compound & space group & method & valence-band hole effective mass [m0] \\
\hline
Fe(NH3)(NH2)F2 & P21/c & ML-r2SCAN+rVV10 & 4.5 \\